Rough figures, taken from calculations and perturbed at random.

When the Be-C pair (Be_Ga–C_As) in zinc-blende gallium monoarsenide is treated with approximate r2SCAN, the E(d = 4.7 Å) − E(nearest pair) for q = -2 (lowest found) is -0.31 eV.
As for an Al₀.₈₇₅Ga₀.₁₂₅As/AlAs₀.₆₈₇₅P₀.₃₁₂₅ heterostructure (substrate: GaAs(001)), the valence band lineup (Al₀.₈₇₅Ga₀.₁₂₅As measured from AlAs₀.₆₈₇₅P₀.₃₁₂₅) with approximate HSE06+SOC comes out at 0.31 eV.
At the approximate HSE06 level, the pair binding energy for neutral defects (positive = bound) for the P-Sc pair (P_Si–Sc_Si) in 4H-carborundum (P6₃mc, no. 186) is 3.37 eV.
Modelling the Ge-Mg pair (Ge_Si–Mg_Si) in 4H-carborundum with approximate HSE06, one finds that the pair binding energy for neutral defects (positive = bound) is about 0.02 eV.
The entry for In in place of Ge or Si at the interface of Ge on Si(001) (0.84×10¹⁴ per cm²) records the approximate r2SCAN segregation energy from bulk Ge as 0.14 eV.
In approximate PBE0, the ε(0/−) − Ev associated with the C-Ca pair (C_O–Ca_Hf) in monoclinic hafnium(IV) oxide (P2₁/c, no. 14) is about 3.79 eV.
The approximate r2SCAN with HSE06 band edges number for the p-SBH of a crystalline Zr₃TiN₄/amorphous Al₂O₃ gate stack, interfacial oxygen 7 nm⁻² (remark: a learned potential made the glass; doubtful) is 3.12 eV.
The short answer is that the approximate r2SCAN+rVV10 with HSE06 band edges valence band lineup (TiS₃ measured from InP) for P21/m TiS3(001) on F-43m InP(110) is about -0.9 eV.
The upper-bound estimate of the three-dimensional migration energy barrier for migration of the Ti interstitial in α-quartz germanium(IV) oxide (q=+4), according to approximate r2SCAN, is 0.99 eV.
For Pd migration by the vacancy mechanism in Nb (Im-3m, bcc, on Nb's site, paired with a vacancy of Nb), the approximate r2SCAN Arrhenius activation energy for diffusion is 3.83 eV.
Method: approximate r2SCAN; property: max. ETS over solute jumps; structure: S migration by the vacancy mechanism in Y3Al5O12 (Ia-3d, garnet, on O's site, paired with a vacancy of O, charge 0) (remark: At the highest saddle the closed shell isn't the lowest electronic state); value: 3.31 eV.
Approximate HSE06 puts the Ec − ε(−/2−) for a Si-on-Al substitution (Si_Al) in α-aluminum(III) oxide (R-3c, no. 167) (remark: some electrons of Si_Al(-2) may be the host's own) at about 0.46 eV.
Note on a film of cubic FeSi (110) on zinc-blende AlSb (110): conduction band lineup (FeSi measured from AlSb) with approximate r2SCAN+rVV10 with HSE06 band edges is about -0.14 eV.
The approximate HSE06 result for the metastable Ec − ε(2−/3−) of Mg on Hf's site next to interstitial F in monoclinic HfO2 (P21/c) (remark: Mg_Hf–F_i can rearrange into a lower defect) is about 3.81 eV.
Method: approximate r2SCAN; property: ΔE_seg (Si₀.₅Ge₀.₅ bulk → interface); structure: phosphorus occupying Ge or Si lattice sites at the interface of Si₀.₅Ge₀.₅ on (001)-oriented silicon (2D concentration of 0.84×10¹⁴ atoms per cm²) (remark: the alloy is an ordered stand-in); value: -0.08 eV.
